All results below come from a machine-learned surrogate that estimates what the named method would give; none is a calculation or measurement. Some random noise has been added.

In ML-r2SCAN+rVV10, the relaxed separation work (lower of the values for leaving the impurity on the film or on the substrate) associated with the Tl(0001)/PtSi(011) (MnP structure) stack with 1.00 ML of C between the layers (remark: this method has passed no lab check, and failed one on pairs that react) is about 1.1 J/m².
ML-r2SCAN+rVV10 | the Nb(110)/La2O3(0001) (A-type sesquioxide structure) interface with C at an areal density of 6.4 nm^-2 (remark: this method failed a lab check: a work of adhesion's change between two substrates) | relaxed work of separation (impurity left on the energetically preferred surface) | 1.4 J/m²
As for an interface holding 5.6e14 atoms/cm² of Cl between Ag(111) and TiSi2(001) (C49 structure) (remark: not checked against measurements), the interfacial work of separation with ML-r2SCAN comes out at 0.03 J/m².
The predicted relaxed separation work (lower of the values for leaving the impurity on the film or on the substrate) for SrO-ended cubic perovskite-type SrTiO3(001) covered first with 6.6e14 B atoms per square centimetre and then with Co(0001) (remark: this method failed a lab check: a work of adhesion's change between two substrates), using ML-r2SCAN+rVV10, is about 2.6 J/m².
The entry for Pt(111) on MgO(110) (rock salt structure) with 4.6e14 atoms/cm² of Mn between them (remark: not checked against measurements) records the ML-r2SCAN relaxed separation work as 2.6 J/m2.
ML-r2SCAN+rVV10 interfacial work of separation (both surfaces relaxed, impurity retained by the one that binds it more strongly) for the Pd(001)-on-B-ended Mo2B(001) (CuAl2 structure) interface carrying an amount of H equivalent to 1/3 ML (remark: this method has passed no lab check, and failed one on pairs that react): 4.0 J/m2.
In ML-r2SCAN+rVV10, the interfacial work of separation (both surfaces relaxed, impurity retained by the one that binds it more strongly) associated with the W(110)/TaN(110) (rock salt structure) boundary decorated with 4.9 Ti atoms per square nanometre (remark: this method has passed no lab check, and failed one on pairs that react) is 4.3 J/m2.
The entry for Cu(111)/RuO2(110) (rutile structure) with 2.6e14 atoms/cm² of O between film and substrate (remark: this method has passed no lab check, and failed one on pairs that react) records the ML-r2SCAN+rVV10 work of separation as 1.5 J/m2.
For the relaxed work of separation (impurity left on the energetically preferred surface) of the interface between Mg(0001) and β-YF3-type YF3(010) containing 6.3e14 C atoms per square centimetre (remark: this method failed a lab check: a work of adhesion's change between two substrates), ML-r2SCAN+rVV10 yields 0.2 J/m2.
For a layer of Ir(001) on a substrate of bixbyite-type Y2O3(110) with Zr at a dose of 5.1e14 cm^-2 sandwiched between them (remark: not checked against measurements), the interfacial work of separation at the ML-r2SCAN level of theory is 2.6 J/m².
